Estimated by a model fitted to DFT

- Pm-3m TiIr3(110) on F-43m AlSb(110): ML-predicted r2SCAN+rVV10 (remark: this method failed a lab check: work of separation) work of separation 3.1 J/m²